Properties predicted by machine learning for possibly hypothetical materials (not first-principles results)

[ML-r²SCAN] MgMo3Te4 (P-1): predicted electronic band gap = 0.79 eV
[ML-r²SCAN] RaCo2(PO4)2 (P-3) (remark: without LO-TO splitting): ω_max(Γ) = 1188 1/cm
[ML-r2SCAN+rVV10] CrIr2O6 (Pnnm): formation energy = -1.39 eV atom⁻¹
[ML-HSE06 + spin-orbit coupling] In0.5Al0.5As0.375P0.625–Al0.9375In0.0625As heterointerface, pseudomorphic on GaP(001) (remark: this method failed a lab check): conduction band offset Ec(In0.0625Al0.9375As) − Ec(In0.5Al0.5As0.375P0.625) = -0.06 eV
[ML-HSE06 + spin-orbit coupling] In0.5Ga0.5As0.5P0.5–Hg0.4375Zn0.5625S0.4375Se0.5625 heterointerface, pseudomorphic on AlAs(001) (remark: this method failed a lab check): valence band offset Ev(In0.5Ga0.5As0.5P0.5) − Ev(Hg0.4375Zn0.5625S0.4375Se0.5625) = 0.50 eV
[ML-r²SCAN] Ba3Sr on a HfO2 substrate (remark: a learned potential made the glass; this method failed a lab check): EWF = 3.25 eV
[ML-HSE06] RaGeF4 (I4/mcm), (100) surface, from the bulk band edges: E_vac − E_VBM = 6.80 eV
[ML-r²SCAN] amorphous SiO2/HfO2 with a mixed-oxide dipole layer (50% Gd, 50% Y) (remark: a learned potential made the glass; this method failed a lab check; the HfO2 is largely crystalline): shift in threshold voltage = -0.425 V